Compound, Space group, Theory, Reflectance (450 nm) [%]
AlTa, Cmmm, ML-r2SCAN, 49.6
PtMoB, Cmcm, ML-r2SCAN, 58.8